Learned estimates of DFT results for real and hypothetical materials (not simulated directly):

| Formula | Symmetry | System | Method | Ionization potential [eV] |
|---|---|---|---|---|
| (110)-oriented orthorhombic nitric oxide surface | Pmmn | - | ML-r2SCAN+U+rVV10 | 7.55 |
| ScInS3 | P-3m1 | (0001) surface | ML-r2SCAN+rVV10 | 6.95 |
| (0001)-oriented rhombohedral Ba2YbBiO6 surface | R-3 | - | ML-r2SCAN | 3.93 |
| Li2VHO2 | P-3m1 | (01-11) surface | ML-r2SCAN | 2.53 |
| (102)-oriented monoclinic Bi2ZnZrO6 surface | P21/c | - | ML-r2SCAN+U+rVV10 | 5.62 |
| (111)-oriented monoclinic Tl2LaSbS4 surface | C2 | - | ML-r2SCAN+rVV10 | 4.74 |
| (102)-oriented tetragonal Hg3ZnS4 surface | I-42m | - | ML-r2SCAN | 5.91 |
| (130)-oriented orthorhombic CsBiCdTe3 surface | Cmcm | - | ML-r2SCAN | 4.70 |
| (331)-oriented orthorhombic Ca2GeP2 surface | Cmc21 | - | ML-r2SCAN | 3.60 |
| (001)-oriented triclinic TlNbO4 surface | P1 | - | ML-r2SCAN | 7.29 |
| (124)-oriented orthorhombic K5NaO2Br2 surface | Amm2 | - | ML-r2SCAN | 2.46 |
| (110)-oriented tetragonal lead dioxide surface | P42/mnm | - | ML-r2SCAN | 7.76 |
| (101)-oriented orthorhombic Ba2F5 surface | Ibam | - | ML-r2SCAN | 7.65 |
| (01-12)-oriented rhombohedral NiIn6ZrO12 surface | R-3 | - | ML-r2SCAN | 5.59 |
| (001)-oriented monoclinic Mg2AlBiTe2Se3 surface | Pm | - | ML-r2SCAN+rVV10 | 5.57 |
| (001)-oriented monoclinic lithium oxide surface | P21/c | - | ML-r2SCAN | 3.85 |
| CsNaSnSi5As6 | P21/m | (001) surface | ML-r2SCAN | 2.99 |
| (11-20)-oriented trigonal PbTiTeO6 surface | P312 | - | ML-r2SCAN | 6.98 |
| Li10ZnP3N | R-3m | (01-18) surface | ML-r2SCAN | 3.20 |
| (001)-oriented monoclinic Cs2TeS4 surface | C2/m | - | ML-r2SCAN | 4.18 |
| (130)-oriented orthorhombic Mg3TeO2 surface | Immm | - | ML-r2SCAN+rVV10 | 4.34 |
| (11-20)-oriented rhombohedral Cs2Pt3SnS6 surface | R-3m | - | ML-r2SCAN+rVV10 | 4.37 |
| LiAgMgSiS4 | Pc | (010) surface | ML-r2SCAN | 6.16 |
| (010)-oriented wurtz-kesterite Li2ZnSnS4 surface | - | - | ML-r2SCAN+rVV10 | 6.49 |